Estimates, from a fitted model

ML-estimated refractive index:
NaKSiO3 (P1): 1.53
Cd0.85Hg0.15Se: 2.60
NaGd(SO4)2: 1.61
Ti2Tl4PbS7: 3.14
N2H8PtF6: 1.53
GdN0.94P0.06: 2.90
Pr4N2Te2S: 2.99
Bi2TeBrClO8: 2.00
CaSiPdO4: 1.91
Rb3ZnH5: 1.67
Ag2O2Sr: 2.27
TmAsSe3: 3.43
Sb2H8CuCl4: 1.88
Ho2Pt2O7: 2.47
CuGa0.89In0.11S2: 2.65
Al0.97B0.03N: 2.11